Output of a DFT surrogate for known or invented materials

At the ML-HSE06 level, monoclinic Ta4Pr12As3Br3O34 in P21/c (remark: 4f levels left out) shows a predicted energy gap of 4.5 eV.
According to ML-G0W0 with spin-orbit coupling, orthorhombic Zr2GeO6 in Pbcn has a predicted energy gap of 6.0 eV.
At the ML-HSE06 level, monoclinic Mo3Sn3La2Sr2O20 in C2/c shows a predicted energy gap of 3.9 eV.
According to ML-HSE06, tetragonal MnMg2O4 in I41/amd has a predicted energy gap of 3.1 eV.